These calculated values have been blurred a little, so none is exact

crystal & symmetry & case & theory & remark & result \\
\hline
monoclinic hafnium(IV) oxide & P2$_{1}$/c & N$_{\mathrm{O}}$-Y$_{\mathrm{Hf}}$ associate & approximate DFT-HSE06 & the host may rearrange around N_O–Y_Hf(+5); N_O–Y_Hf(+5) may not be converged; N_O(+5) may not be converged & association energy for N$_{\mathrm{O}}^{5+}$ + Y$_{\mathrm{Hf}}^{0}$ -> (N$_{\mathrm{O}}$-Y$_{\mathrm{Hf}}$)$^{5+}$ (isolated defects minus complex) 0.95 eV \\
2H-moly disulfide & - & O$_{\mathrm{S}}$-v$_{\mathrm{Mo}}$ associate & approximate DFT-HSE06 & - & association energy for O$_{\mathrm{S}}^{0}$ + v$_{\mathrm{Mo}}^{0}$ -> (O$_{\mathrm{S}}$-v$_{\mathrm{Mo}}$)$^{0}$ (isolated defects minus complex) 0.47 eV \\
zinc-blende ZnS & - & Na$_{\mathrm{Zn}}$-v$_{\mathrm{Zn}}$ associate & approximate DFT-HSE06 & the host may rearrange around Na_Zn–v_Zn(0); Na_Zn–v_Zn can rearrange into a lower defect & association energy for neutral defects (isolated defects minus complex) 1.12 eV \\
C & Fd-3m & O on C's site next to O on C's site & approximate DFT-HSE06 & - & transition level ε(2−/−) measured from the VBM 4.51 eV \\
hexagonal boron nitride & - & Be$_{\mathrm{B}}$-Mg$_{\mathrm{B}}$ associate & approximate DFT-HSE06 & Be_B–Mg_B(0) has rearranged away from the named sites; Be_B–Mg_B(-1) has rearranged away from the named sites & transition level ε(−/0) measured from the VBM 1.71 eV \\
magnesium monoxide & - & vacancy-mediated Sn diffusion on the Mg sublattice, net charge 0 & approximate DFT-r2SCAN & - & migration barrier for 3D percolation 3.03 eV \\
hafnium zirconate & Pc & La$_{\mathrm{Zr}}$-Y$_{\mathrm{Zr}}$ associate, alloy in an ordered configuration & approximate DFT-HSE06 & the host may rearrange around La_Zr–Y_Zr(+1) & transition level ε(0/+) measured from the VBM 0.38 eV \\
alpha-quartz silicon(IV) oxide & P3$_{2}$21 & Ga$_{\mathrm{Si}}$-Sn$_{\mathrm{Si}}$ associate & approximate DFT-HSE06 & - & association energy for Ga$_{\mathrm{Si}}^{-}$ + Sn$_{\mathrm{Si}}^{0}$ -> (Ga$_{\mathrm{Si}}$-Sn$_{\mathrm{Si}}$)$^{-}$ (isolated defects minus complex) -0.1 eV \\
indium gallium zinc oxide & P2/m & N$_{\mathrm{O}}$-W$_{\mathrm{In}}$ associate, alloy in an ordered configuration & approximate DFT-HSE06 & N_O–W_In(+7) has rearranged away from the named sites; N_O–W_In(+7) may not be converged; N_O–W_In(+5) is lower with its parts further apart; the host may rearrange around N_O–W_In(+5); N_O–W_In(+5) may not be converged & transition level ε(5+/7+) measured from the VBM 0.39 eV \\
gallium monoarsenide & - & Ga$_{\mathrm{As}}$-Zn$_{\mathrm{Ga}}$ associate & approximate DFT-HSE06 & - & transition level ε(0/+) measured from the VBM 0.48 eV \\
hafnium(IV) silicate & I4$_{1}$/amd & Al$_{\mathrm{Si}}$-B$_{\mathrm{Si}}$ associate & approximate DFT-HSE06 & Al_Si–B_Si can rearrange into a lower defect & transition level ε(−/0) measured down from the CBM 5.8 eV \\
3C-carborundum & F$\bar{4}$3m & vacancy-mediated P diffusion on the Si sublattice, singly positive & approximate DFT-r2SCAN & In r2SCAN the search met a form with two or more host atoms on other elements' sites, 3.4 eV under the path's top; The program warned of excitonic_instability at the lowest form or on the highest hop, so an electronic state may not be the lowest; At the highest saddle the closed shell isn't the lowest electronic state; If the spin changes on the way, to 2 unpaired electrons, the barrier in r2SCAN could be as low as 5.68 eV; If the spin changes on the way, to 2 unpaired electrons, the barrier in HSE06 could be as low as 6.40 eV & migration barrier for 3D percolation 6.04 eV \\
CuAu-I ordered InGaAs$_{2}$ & P$\bar{4}$m2 & S$_{\mathrm{As}}$-Te$_{\mathrm{As}}$ associate, alloy in an ordered configuration & approximate DFT-HSE06 & - & association energy for p-type limit, E$_{F}$ = E$_{v}$ (isolated defects minus complex) -0.14 eV \\
β-trisilicon tetranitride & - & B$_{\mathrm{Si}}$-Ge$_{\mathrm{Si}}$ associate & approximate DFT-HSE06 & some electrons of B_Si–Ge_Si(-3) may be the host's own & transition level ε(3−/−) measured from the VBM 4.76 eV \\
gallium mononitride & - & F$_{\mathrm{N}}$-Ge$_{\mathrm{Ga}}$ associate & approximate DFT-HSE06 & - & association energy for F$_{\mathrm{N}}^{0}$ + Ge$_{\mathrm{Ga}}^{+}$ -> (F$_{\mathrm{N}}$-Ge$_{\mathrm{Ga}}$)$^{+}$ (isolated defects minus complex) 1 eV \\
aluminium nitride & - & vacancy-mediated Y diffusion on the Al sublattice, triply negative & approximate DFT-r2SCAN & - & migration energy in the (0 0 1) plane 2.59 eV \\
Al2O3 & R-3c & Ru migration by the interstitial mechanism, corundum, charge +2 & approximate DFT-r2SCAN & At the highest saddle the closed shell isn't the lowest electronic state & migration energy barrier along the [0 0 1] direction 4.56 eV \\
bixbyite diindium trioxide & - & Al$_{\mathrm{In}}$-Mg$_{\mathrm{In}}$ associate & approximate DFT-HSE06 & - & transition level ε(−/0) measured from the VBM 1.1 eV \\
cubic scandium sesquioxide & - & Al$_{\mathrm{Sc}}$-v$_{\mathrm{Sc}}$ associate & approximate DFT-HSE06 & the host may rearrange around Al_Sc–v_Sc(+2); the host may rearrange around Al_Sc–v_Sc(+1) & transition level ε(+/2+) measured from the VBM 0.53 eV \\
elemental silicon & - & Ge$_{\mathrm{Si}}$-In$_{\mathrm{Si}}$ associate & approximate DFT-HSE06 & - & association energy for n-type limit, E$_{F}$ = E$_{c}$ (isolated defects minus complex) -0.02 eV \\
sinoite (disilicon dinitride oxide) & - & N$_{\mathrm{O}}$-v$_{\mathrm{O}}$ associate & approximate DFT-HSE06 & - & association energy for N$_{\mathrm{O}}^{0}$ + v$_{\mathrm{O}}^{0}$ -> (N$_{\mathrm{O}}$-v$_{\mathrm{O}}$)$^{0}$ (isolated defects minus complex) 0.19 eV \\
rutile tin(IV) oxide & P4$_{2}$/mnm & N$_{\mathrm{O}}$-N$_{\mathrm{O}}$ associate & approximate DFT-HSE06 & - & transition level ε(−/0) measured from the VBM 2.37 eV \\
hexagonal lanthanum sesquioxide & - & H$_{\mathrm{i}}$-O$_{\mathrm{i}}$ associate & approximate DFT-HSE06 & - & transition level ε(−/+) measured from the VBM 2.11 eV \\
GaP & F-43m & Co migration by the interstitial mechanism, zinc-blende, charge 0, unpaired electrons: 1 & approximate DFT-r2SCAN & The search reached its limit of time before it had tried every likely hop, so a lower path is likelier than usual & migration barrier for 3D percolation 0.23 eV \\
monoclinic zirconium(IV) oxide & P2$_{1}$/c & vacancy-mediated Cl diffusion on the O sublattice, triply positive & approximate DFT-r2SCAN & - & migration energy in the (1 0 0) plane 1.46 eV \\
fluorite calcium difluoride & - & O$_{\mathrm{F}}$-H$_{\mathrm{i}}$ associate & approximate DFT-HSE06 & - & association energy for O$_{\mathrm{F}}^{-}$ + H$_{\mathrm{i}}^{+}$ -> (O$_{\mathrm{F}}$-H$_{\mathrm{i}}$)$^{0}$ (isolated defects minus complex) 2.99 eV \\
rutile germanium(IV) oxide & P4$_{2}$/mnm & diffusion of interstitial Ag, doubly positive, unpaired electrons: 1 & approximate DFT-HSE06 & - & migration energy barrier along the [0 0 1] direction 0.47 eV \\
elemental ruthenium & - & vacancy-mediated Cr diffusion on the Ru sublattice & approximate DFT-r2SCAN & - & migration barrier for 3D percolation 2.29 eV \\
ordered zinc-blende SiGe & F$\bar{4}$3m & diffusion of interstitial Zn, doubly positive & approximate DFT-HSE06 & - & migration barrier for 3D percolation 0.58 eV \\
bixbyite yttrium sesquioxide & Ia$\bar{3}$ & vacancy-mediated S diffusion on the O sublattice, doubly positive & approximate DFT-r2SCAN & - & migration barrier for 3D percolation 3.29 eV \\